Estimated by a model fitted to DFT

According to ML-predicted HSE, Te on As's site next to interstitial Cl in zinc-blende AlAs (F-43m) (remark: shallow levels aren't counted) has a (+2/0) thermodynamic transition level above the valence band edge of 0.77 eV. According to ML-estimated HSE, a nitrogen–nitrogen defect pair (Nᵢ–Nᵢ) in monoclinic zirconium oxide (remark: shallow levels aren't counted) has a (0/-2) thermodynamic transition level above the valence band edge of 3.31 eV. According to ML-HSE, a vacancy–scandium defect pair (Vac_{In}–Sc_{In}) in zincblende indium(III) phosphide (remark: shallow levels aren't counted) has a (-2/-3) thermodynamic transition level above the valence band edge of 1.02 eV. According to ML-estimated HSE, a potassium–potassium defect pair (Kᵢ–Kᵢ) in monoclinic hafnium dioxide (remark: shallow levels aren't counted) has a (+2/0) thermodynamic transition level above the valence band edge of 5.17 eV. At the ML-estimated HSE level, a nickel–nitrogen defect pair (Ni_{B}–N_{B}) in h-boron nitride (remark: shallow levels aren't counted) shows a (+1/0) thermodynamic transition level above the valence band edge of 1.48 eV. According to surrogate HSE, F on O's site next to Nb on Si's site in alpha-quartz SiO2 (P3221) (remark: shallow levels aren't counted) has a (0/-1) thermodynamic transition level above the valence band edge of 5.86 eV. At the ML-predicted HSE level, a vacancy of Al next to interstitial vanadium (V, which isn't a vacancy) in alpha-Al2O3 (R-3c) (remark: shallow levels aren't counted) shows a (-2/-3) thermodynamic transition level above the valence band edge of 7.91 eV. At the ML-HSE level, a vacancy–sodium defect pair (Vac_{P}–Na_{Ga}) in cubic gallium(III) phosphide (remark: shallow levels aren't counted) shows a (-1/-2) thermodynamic transition level above the valence band edge of 1.88 eV. According to ML-predicted HSE, a vacancy–chlorine defect pair (Vac_{O}–Cl_{O}) in hexagonal lanthanum(III) oxide (P-3m1) (remark: shallow levels aren't counted) has a (+2/+1) thermodynamic transition level above the valence band edge of 4.14 eV. At the ML-HSE level, an indium–beryllium defect pair (In_{Al}–Be_{Al}) in rhombohedral lanthanum aluminum oxide (remark: shallow levels aren't counted) shows a (0/-1) thermodynamic transition level above the valence band edge of 0.77 eV. According to ML-HSE, a hydrogen–chromium defect pair (Hᵢ–Crᵢ) in beta-gallia (remark: shallow levels aren't counted) has a (+2/+1) thermodynamic transition level above the valence band edge of 3.18 eV. At the estimated HSE level, a zinc–arsenic defect pair (Zn_{Al}–As_{N}) in wurtzite aluminium nitride (remark: shallow levels aren't counted) shows a (+1/0) thermodynamic transition level above the valence band edge of 1.41 eV.